ML-r2SCAN+rVV10 gives amorphous Ge$_{38}$Te$_{33}$S$_{29}$ (remark: a learned potential made the glass) an energy of formation of -0.08 eV/atom.
ML-r2SCAN+rVV10 gives amorphous S92Si8 oxide (remark: a learned potential made the glass) an energy of formation of -1.72 eV/atom.
ML-r2SCAN+rVV10 gives amorphous Ge71Co29 oxynitride with 50% N (remark: a learned potential made the glass) an energy of formation of -0.94 eV/atom.
ML-r2SCAN meta-GGA predicts that Fe$_{52}$B$_{21}$Pb$_{21}$P$_{6}$ glass (remark: a learned potential made the glass) has an energy of formation of 0.14 eV/atom.
ML-r2SCAN+rVV10 predicts that amorphous Se$_{48}$Ge$_{39}$As$_{13}$ (remark: a learned potential made the glass) has an energy of formation of -0.11 eV/atom.
ML-r2SCAN+rVV10 gives amorphous Te$_{59}$Ga$_{31}$S$_{10}$ (remark: a learned potential made the glass) an energy of formation of -0.25 eV/atom.
ML-r2SCAN+rVV10 gives amorphous Zr42Ti32Bi26 oxide (remark: a learned potential made the glass) an energy of formation of -3.03 eV/atom.
ML-r2SCAN meta-GGA gives amorphous Ba46B44Ta10 (remark: a learned potential made the glass) an energy of formation of -0.26 eV/atom.
ML-r2SCAN+rVV10 gives amorphous C$_{66}$Si$_{26}$O$_{8}$ (density 2.133 g/cm³) (remark: a learned potential made the glass) an energy of formation of 0.19 eV/atom.
ML-r2SCAN+rVV10 gives amorphous Al$_{2}$O$_{3}$-HfO$_{2}$-ZrO$_{2}$ (molar ratio 48.1:41.5:10.4) (remark: a learned potential made the glass) an energy of formation of -3.41 eV/atom.
ML-r2SCAN+rVV10 gives amorphous In76Sb24 oxide (remark: a learned potential made the glass) an energy of formation of -1.75 eV/atom.
ML-r2SCAN+rVV10 gives amorphous Se$_{43}$Te$_{41}$Ga$_{16}$ (remark: a learned potential made the glass) an energy of formation of -0.16 eV/atom.